Within ML-HSE06 + SOC, the interface of Si0.46875Ge0.53125 with Al0.4375Ga0.5625As0.4375P0.5Sb0.0625 (substrate: Si0.5Ge0.5(001)) (remark: this method failed a lab check) is found to have a ΔE_c (second layer relative to the first layer) of 0.16 eV.
the interface of gallium arsenide with In0.1875Ga0.8125As0.5625Sb0.4375 (substrate: InP(001)) was studied in ML-HSE06 + SOC (remark: this method failed a lab check), where its ΔE_c (second layer relative to the first layer) equals 0.11 eV.
Within ML-HSE06 + SOC, Al0.75Ga0.25As/Al0.5625Ga0.4375As0.625Sb0.375 on GaAs(001) (remark: this method failed a lab check) is found to have a ΔE_c (second layer relative to the first layer) of 0.04 eV.
the interface of germanium with Al0.6875Ga0.3125P0.8125Sb0.1875 (substrate: GaAs(110)) was studied in ML-HSE06 + SOC (remark: this method failed a lab check), where its ΔE_c (second layer relative to the first layer) equals -0.03 eV.